Within ML-r²SCAN, the (100) surface plane of Cs3LiSi4 in Pnma is found to have a valence band maximum below the vacuum level of 2.24 eV.
The (11-21) surface plane of Au7P10I in P-62m was studied in ML-r2SCAN+D4, where its valence band maximum below the vacuum level equals 5.37 eV.
The (010) surface of W2As4Te3Se in Pm was studied in ML-r²SCAN, where its valence band maximum below the vacuum level equals 4.89 eV.
Within ML-r²SCAN, the (01-18) surface plane of Sn7GeSe16 in R-3m is found to have a valence band maximum below the vacuum level of 5.75 eV.
Within ML-r2SCAN+U, the (012) surface plane of CuTcO4Br in P-1 is found to have a valence band maximum below the vacuum level of 7.50 eV.
Within ML-r2SCAN+rVV10, the (0001) surface plane of Sr2AsAt in R-3m is found to have a valence band maximum below the vacuum level of 4.71 eV.
Within ML-r2SCAN+rVV10, the (20-25) surface plane of Na2NbSe6 in R-3 is found to have a valence band maximum below the vacuum level of 5.05 eV.
The (132) surface plane of LiLaMo2O8 in I-4 was studied in ML-r2SCAN+D4, where its valence band maximum below the vacuum level equals 7.58 eV.
Within ML-r2SCAN+rVV10, the (001) surface plane of Cs2KP3S9 in P21/c is found to have a valence band maximum below the vacuum level of 5.47 eV.
Within ML-r²SCAN, the (112) surface of Ca2CdO3 in I4/mmm is found to have a valence band maximum below the vacuum level of 4.22 eV.
The (001) surface plane of C8H6N2O3 in P21/c was studied in ML-r²SCAN, where its valence band maximum below the vacuum level equals 5.93 eV.
Within ML-r2SCAN+D4, the (100) surface of AgAuCl4 in C2/c is found to have a valence band maximum below the vacuum level of 6.90 eV.
The (100) surface plane of (C2CrF7)(RhF6) in P21/c was studied in ML-r2SCAN+rVV10, where its valence band maximum below the vacuum level equals 8.67 eV.
Within ML-r²SCAN, the (101) surface plane of CaBePtO4 in Imma is found to have a valence band maximum below the vacuum level of 3.18 eV.
The (101) surface of IrO(SO4) in P-1 was studied in ML-r²SCAN, where its valence band maximum below the vacuum level equals 7.29 eV.
The (100) surface plane of slaked lime (Ca(OH)2) in Pnma was studied in ML-r²SCAN, where its valence band maximum below the vacuum level equals 5.37 eV.
The (131) surface plane of LaHfSbO6 in C2 was studied in ML-r²SCAN, where its valence band maximum below the vacuum level equals 6.63 eV.
The (100) surface plane of sodium fluoride (NaF) in Fm-3m was studied in ML-r2SCAN+rVV10, where its valence band maximum below the vacuum level equals 7.22 eV.
Within ML-r²SCAN, the (100) surface plane of lead aluminate (PbAl2O4) in Pnma is found to have a valence band maximum below the vacuum level of 4.89 eV.
The (100) surface plane of LiTiVO4 in Imma was studied in ML-r2SCAN+U+rVV10, where its valence band maximum below the vacuum level equals 4.35 eV.
The (10-17) surface plane of GeSi in R-3m was studied in ML-r²SCAN, where its valence band maximum below the vacuum level equals 4.90 eV.
The (100) surface plane of CaAlGaTe4 in I-4 was studied in ML-r²SCAN, where its valence band maximum below the vacuum level equals 5.83 eV.
The (001) surface plane of Y4ZnO4TeSe2 in I-4m2 was studied in ML-r²SCAN, where its valence band maximum below the vacuum level equals 6.05 eV.
The (100) surface plane of Li2GeTe3 in Cmc21 was studied in ML-r2SCAN+rVV10, where its valence band maximum below the vacuum level equals 5.35 eV.